monoclinic Ir₁₀Ge in C2/m
functional: ML-DFT (r2SCAN)
longitudinal speed of sound: 5.25 km/s

CsAuAl2Te4 in I-4, at 300 K
functional: ML-r2SCAN+rVV10
100 × τ_4ph⁻¹/τ_total⁻¹ for heat-carrying modes: 27.2